Estimated by a model fitted to DFT

crystal, symmetry, system, method, remark, result
wurtzite ZnO, -, Sr–Y complex (SrZn–YZn), ML-estimated hybrid DFT (HSE06), -, "binding energy (neutral defects, positive if bound) -0.01 eV"
rock-salt MgO, -, F–In complex (FO–InMg), estimated hybrid DFT (HSE06), -, "binding energy ((F(O)-In(Mg))^{×} formed from F(O)^{•} + In(Mg)^{×} + e⁻, positive if bound) 1.06 eV"
4H-SiC, -, B–Mg complex (BSi–MgSi), ML-estimated hybrid DFT (HSE06), shallow levels aren't counted, (0/-1) acceptor level above the valence band 0.7 eV
LaAlO3, R-3c, "Be migration by the interstitial mechanism, rhombohedral, charge +2", ML-estimated DFT (r2SCAN), -, migration barrier 1.34 eV